ML-DFT-r2SCAN predicts that ZrV4Ba (Cmmm) has an average interband contribution to Im(ε) in the 800–2500 nm range of 35. ML-DFT-r2SCAN predicts that ZrSc2TiNiAs4 (P-3m1) has an average interband contribution to Im(ε) in the 800–2500 nm range of 30. ML-DFT-r2SCAN gives LaAl4Ge (Cmmm) an average interband contribution to Im(ε) in the 800–2500 nm range of 64. ML-DFT-r2SCAN gives Pd4Ni2Sr5 (P2/m) an average interband contribution to Im(ε) in the 800–2500 nm range of 26. ML-DFT-r2SCAN gives Y2NiAuSi4 (Amm2) an average interband contribution to Im(ε) in the 800–2500 nm range of 33. ML-DFT-r2SCAN predicts that LaNi2GaSi (P4/nmm) has an average interband contribution to Im(ε) in the 800–2500 nm range of 32. ML-DFT-r2SCAN gives titanium carbide (Pnma) an average interband contribution to Im(ε) in the 800–2500 nm range of 30. ML-DFT-r2SCAN predicts that Ca3Pd7As2 (Cmmm) has an average interband contribution to Im(ε) in the 800–2500 nm range of 31. ML-DFT-r2SCAN predicts that Ta2VRu (Fm-3m) has an average interband contribution to Im(ε) in the 800–2500 nm range of 42. ML-DFT-r2SCAN predicts that Ca6In2O (Fm-3m) has an average interband contribution to Im(ε) in the 800–2500 nm range of 10. ML-DFT-r2SCAN gives BaGe12RuPt25 (R3) an average interband contribution to Im(ε) in the 800–2500 nm range of 43. ML-DFT-r2SCAN predicts that ScAlAu2 (Fd-3m) has an average interband contribution to Im(ε) in the 800–2500 nm range of 38.